Calculated results with some random noise added

wurtzite GaN, Ge on Ga's site next to Sc on Ga's site
functional: approximate HSE06
binding energy (Fermi level at the conduction band's bottom): 0.53 eV